Neural-network predictions for known or invented materials

[ML-r2SCAN+rVV10] Ru₅Si₃(010)/Bi₂Te₃(0001) interface (remark: this method failed a lab check): work of separation = 1.51 J/m²